# A fitted model's guesses for possibly hypothetical materials

[ML-r2SCAN] Hg₂TeO₄ (C2/c, #15): r2SCAN high-frequency relative permittivity = 5.13